Provenance: each value below was estimated by a machine-learned model emulating the named method, and none was calculated or measured. Some random noise has been added.

The ML-HSE06 result for the binding energy for neutral pair from neutral constituents (energy released on pairing) of S on Si's site next to interstitial Pd in diamond cubic Si (Fd-3m) is about 1.2 eV.
For reference, the ML-r2SCAN segregation energy (negative when the best interface site is more stable than a site inside the semiconductor) for an interface between Ti2Ga3 (relaxed from COD 1522704) and Si(111) containing a single hafnium interstitial (remark: an idealized interface) is -2.34 eV.
For reference, the ML-r2SCAN interface segregation energy (referenced to the dopant inside the semiconductor, negative if the best interface site attracts it) for interstitial hydrogen at the interface between Nb5Si3 and Ge(111) (remark: an idealized interface) is -1.9 eV.
When a dopant-vacancy complex of composition GeNV in Si-I is treated with ML-HSE06, the cluster binding energy (isolated neutral vacancy and dopants minus the neutral cluster) is 2.71 eV.
The value we adopt for the ML-r²SCAN+rVV10 work of separation (relaxed, with the impurity staying on whichever surface gives the lower energy) of the TiN(001)/WC-terminated W2C(110) (ζ-Fe2N type) boundary decorated with a sheet density of 7.5e14 oxygen atoms per cm² (remark: this method has passed no lab check, and failed one on pairs that react) is 1.6 J m-2.
If ML-HSE06 is used for a vacancy with one S and two Zn on neighbouring lattice sites in germanium (remark: all defects neutral), the resulting total vacancy-dopant binding energy is 4.38 eV.
We report the ML-HSE06 association energy for neutral pair from neutral constituents (> 0 is attractive) for the O_i-W_i associate in zincblende SiGe (F-43m, no. 216, ordered alloy phase) as 0.3 eV.
System: a single sulfur interstitial at the buried interface of PtSi (MnP type)-covered Ge(110) (remark: an idealized interface); functional: ML-r2SCAN; segregation energy per atom (most stable interface position minus a position inside the semiconductor): about -1.2 eV.
Evaluating the binding energy (positive if they attract) (between neutral defects) for Fe on Ge's site next to vanadium on Si's site in zinc-blende SiGe (F-43m, an ordered alloy) with ML-HSE06 gives about 2.5 eV.
Applied to the Ni_i defect sitting between the Er5Si3 (Mn5Si3 type) film and the SiGe(100) surface (remark: an idealized interface), ML-r2SCAN gives the bulk-to-interface segregation energy as -2.3 eV.
Based on ML-r2SCAN, the interfacial dopant segregation energy for the tantalum interstitial at the Pd2As/Si(100) interface (remark: an idealized interface) is estimated at about -1.98 eV.
Next is the SiSn2V cluster in diamond-cubic Ge (Fd-3m), where ML-HSE06 puts the total neutral-cluster binding energy at about 1.1 eV.
